Task: estimate the ML-r²SCAN+rVV10 result for Zn₉Te₂S₄O₃ (space group I4₁md) (at 300 K).
Answer: median relaxation time τ of the heat carriers 36.8 ps

Task: estimate the ML-r²SCAN result for AgSe2O7 (space group P-1) (at 300 K).
Answer: median relaxation time τ of the heat carriers 3.60 ps

Q: What does ML-r²SCAN+U give for Sr₂PuMoO₆ (strontium plutonium molybdenum oxide) (space group I4/m) (at 300 K)?
A: The median relaxation time τ of the heat carriers is 5.9 ps.

Task: estimate the ML-r²SCAN result for NaLaS₂ (sodium lanthanum sulfide) (space group P2₁/c) (at 300 K).
Answer: median relaxation time τ of the heat carriers 8.3 ps

Task: estimate the ML-r²SCAN+rVV10 result for GdYAs₂O₂ (space group Pnma) (at 300 K).
Answer: median relaxation time τ of the heat carriers 8.5 ps

Task: estimate the ML-r²SCAN result for DyOCl (space group P2₁/c) (at 300 K).
Answer: median relaxation time τ of the heat carriers 6.7 ps

Task: estimate the ML-r²SCAN result for RaB₂O₄ (space group R3̄) (at 300 K).
Answer: median relaxation time τ of the heat carriers 8.1 ps

Task: estimate the ML-r²SCAN result for BiBS₃ (space group Pma2) (at 300 K).
Answer: median relaxation time τ of the heat carriers 11.8 ps

Task: estimate the ML-r²SCAN result for HfOSe (space group P2₁3) (at 300 K).
Answer: median relaxation time τ of the heat carriers 18.4 ps

Task: estimate the ML-r²SCAN result for BaPF7 (space group P21/c) (at 300 K).
Answer: median relaxation time τ of the heat carriers 2.57 ps

Task: estimate the ML-r²SCAN+rVV10 result for SnP2Se6 (space group R3) (at 300 K).
Answer: median relaxation time τ of the heat carriers 21.2 ps

Task: estimate the ML-r²SCAN result for CaGa₂O₄ (calcium gallium oxide) (space group Imma) (at 300 K).
Answer: median relaxation time τ of the heat carriers 11.0 ps